At the ML-r2SCAN+U level, FePbO3 (Pm-3m, #221) shows an energy by which FM order is favored over the best competing order of -66 meV per magnetic atom.

At the ML-r2SCAN+U level, Cu2NaH3P2O8F2 (C2/m, #12) shows an energy by which FM order is favored over the best competing order of 0 meV per magnetic atom.